# Surrogate-model predictions (not calculations)

Compound  Method  Remark  Gate electrode EWF [eV]
crystalline Mo₃RuN₄/amorphous ZrO₂  ML-r2SCAN  a learned potential made the glass; this method failed a lab check  4.02
PtNi/amorphous HfO₂  ML-r2SCAN  a learned potential made the glass; this method failed a lab check  4.80